Machine-learning estimates, not calculations

cubic ScAl3(100) covered by hexagonal Ru(10-11) by ML-predicted r2SCAN+rVV10 => work of separation 4.47 J/m²
tetragonal Cu2CdGeTe4(001) covered by orthorhombic ZnCl2(010) by ML-predicted r2SCAN+rVV10 => work of separation 0.56 J/m²
tetragonal ZnSb2O6(101) covered by cubic Ir(111) by ML-predicted r2SCAN+rVV10 (remark: this method failed a lab check: work of separation) => work of separation 1.5 J/m²
P63/mmc Re(10-10) on F-43m InSb(110) by ML-predicted r2SCAN+rVV10 (remark: this method failed a lab check: work of separation) => work of separation 2.24 J/m²
I41/amd Mo2N(001) on Pm-3m ScPt3(110) by ML-predicted r2SCAN+rVV10 => work of separation 3.72 J/m²
Pnma Nb2C(100) on Pnnm NiSb2(101) by ML-predicted r2SCAN+rVV10 => work of separation 2.48 J/m²
rhombohedral NaInSe2(10-14) covered by monoclinic CuAl(001) by ML-predicted r2SCAN+rVV10 (remark: this method failed a lab check: work of separation) => work of separation 1.06 J/m²
rhombohedral ZnSnF6(01-12) covered by tetragonal ZnGa2S4(100) by ML-predicted r2SCAN+rVV10 => work of separation 0.31 J/m²